Surrogate-model predictions

Formula  Space group  System  Functional  Result
α-Al2O3  -  first-neighbour pair formed by the La-on-Al substitution and one Mo atom in place of a host Al atom  ML-predicted HSE06  energy lowering upon pairing, La_Al(0) + Mo_Al(-1) → La_Al–Mo_Al(-1) 0.43 eV
monoclinic HfO2  P21/c  B-on-Hf substitution in the first coordination shell of Re occupying one Hf site  ML-HSE06  binding energy associated with B_Hf(-1) + Re_Hf(-1) → B_Hf–Re_Hf(-2) 0.3 eV
4H-SiC  -  extra Li atom between lattice sites and In at a site normally held by C side by side  estimated HSE06  binding energy (positive if they attract) (In_C(0) + Li_i(+1) → In_C–Li_i(+1)) 0.73 eV
wurtzite AlN  P63mc  first-neighbour pair formed by Hf occupying one Al site and the C-on-Al substitution  ML-predicted HSE06  Fermi-level-dependent binding energy at mid-gap 0.06 eV